Estimates, from a fitted model

Columns: ML-estimated band gap energy [eV]; ML-estimated polycrystalline bulk modulus [gigapascals]; ML-estimated heat of formation [eV/atom]; ML-estimated Young's modulus [GPa]; ML-estimated fusion temperature [K]
ordered Cd0.75Hg0.25O: 2.10 121 -1.09 73 1326
InYbBa2Se5: 1.96 43.7 -1.80 56 1486
Ta2TlP0.95Ba0.05S10: 1.85 21.2 -0.67 31 990
Bi1.9Gd0.1Se3: 0.49 41.1 -0.38 49 1054
hexagonal BN0.9758O0.0242 [P-6m2]: 6.04 73 -1.34 220 1387
MgCdSi2As4: 1.84 71 -0.29 80 1168
Tb4S5O: 2.68 92 -2.69 110 1930
K2FeSi3Te8 [P21]: 1.21 17.5 -0.47 24 855
Fe2GeSe4: 0.58 40.6 -0.38 55 1104
orthorhombic Fe2SrO3 [Pnma]: 1.39 103 -2.03 130 1682
cubic KLi2Sb [Fm-3m]: 1.53 23.9 -0.65 39 1039
H3Nd2B3O9: 5.87 93 -2.69 100 1140
BaPdBr4: 2.09 20.3 -1.48 20 827
PbS0.7O0.3: 0.86 43.8 -0.67 64 1164
CuH7C7O7F2: 3.04 16.0 -0.75 25 465
Nb0.08Re1.92As5: 0.41 160 -0.18 230 1705
PbO0.1S0.9: 0.63 50 -0.53 71 1246
Sc2Sr2S3O2: 3.12 74 -2.86 100 1808
LiBr0.9Cl0.1: 7.32 27.3 -1.84 40 801
Rb0.1Cs2.9Sb2Br9: 2.51 13.0 -1.31 18 935
MoP12O33: 3.27 32.5 -2.23 67 882
monoclinic Pt2PdSr2O8 [C2/m]: 1.36 117 -1.50 120 1606
RbBi3(BrO2)2: 2.88 34.4 -1.40 45 1019
Li3Al0.99In0.01P2: 2.64 49.5 -0.86 100 1487